Estimated by a model fitted to DFT

Q: What does surrogate r2SCAN+rVV10 give for a film of fcc Co(111) on rock-salt InTe(100)?
A: The interface separation energy is 1.84 J/m2.

Task: estimate the surrogate r2SCAN+rVV10 result for a film of hexagonal ScTe(10-10) on cubic Fe(110).
Answer: interface separation energy 1.51 J/m2

Q: What does surrogate r2SCAN+rVV10 give for P6322 Ni3N(10-11) on Pm-3m Ni3Si(110)?
A: The interface separation energy is 4.46 J/m2.

Q: What does surrogate r2SCAN+rVV10 give for a film of C15 HfMo2(110) on L12 NbRh3(100)?
A: The interface separation energy is 5.03 J/m2.

Q: What does surrogate r2SCAN+rVV10 give for a film of hexagonal Ta2AlC(0001) on cubic CoGa(110)?
A: The interface separation energy is 4.73 J/m2.

Q: What does surrogate r2SCAN+rVV10 give for a film of CsCl-type NdZn(100) on orthorhombic SrSn(001)?
A: The interface separation energy is 1.46 J/m2.

Task: estimate the surrogate r2SCAN+rVV10 result for a film of cubic NiAl(110) on hexagonal PdTe(10-11).
Answer: interface separation energy 1.99 J/m2

Q: What does surrogate r2SCAN+rVV10 give for a film of tetragonal TiAl(001) on rhombohedral KBrO3(11-20) (remark: this method failed a lab check: work of separation)?
A: The interface separation energy is 7.85 J/m2.

Q: What does surrogate r2SCAN+rVV10 give for a film of orthorhombic BaSiO3(001) on cubic Si(100)?
A: The interface separation energy is 0.77 J/m2.

Task: estimate the surrogate r2SCAN+rVV10 result for a film of monoclinic TaS3(10-1) on CaFe2O4-type SrIn2O4(101) (remark: this method failed a lab check: work of separation).
Answer: interface separation energy 0.42 J/m2

Q: What does surrogate r2SCAN+rVV10 give for a Hf(0001)/Sn-terminated Ti2SnC(0001) stack (remark: this method has passed no lab check, and failed one on pairs that react)?
A: The work of interfacial separation per unit area is 3.43 J/m2.

Task: estimate the surrogate r2SCAN+rVV10 result for a film of hexagonal AuSn(10-11) on cubic LaH2(110).
Answer: interface separation energy 1.88 J/m2

Q: What does surrogate r2SCAN+rVV10 give for a film of cubic TiN(100) on rock-salt TbTe(100)?
A: The interface separation energy is 0.93 J/m2.

Q: What does surrogate r2SCAN+rVV10 give for a film of bcc Nb(110) on hexagonal TaS2(0001)?
A: The interface separation energy is 2.9 J/m2.

Q: What does surrogate r2SCAN+rVV10 give for a film of tetragonal MnPd(001) on orthorhombic CaAg(010)?
A: The interface separation energy is 2 J/m2.

Task: estimate the surrogate r2SCAN+rVV10 result for Fm-3m LaSe(100) on R-3m NaYS2(10-14) (remark: this method failed a lab check: work of separation).
Answer: interface separation energy 0.6 J/m2